Machine-learning estimates, not calculations

When the Cu interstitial and Zn at a site normally held by B on neighbouring sites in bulk hexagonal BN is calculated with ML-HSE06, the complex binding energy for total charge 0 is 1.9 eV.

We ran surrogate HSE06 on a Ge atom occupying a Sn site paired with a Cr atom at an interstitial site in litharge-type SnO and found that its binding energy at E_F = the conduction band's bottom is 0.2 eV.

When Ag on interstitial sites, q = +2 in ZnO (space group P63mc) (wurtzite) is calculated with ML-HSE06, the long-range migration barrier is 0.57 eV.

We ran ML-HSE06 on the As_C-K_i complex in C (space group Fd-3m) and found that its stabilization energy of the pair in As_C(0) + K_i(+1) + 2 e⁻ → As_C–K_i(-1) is 1.61 eV.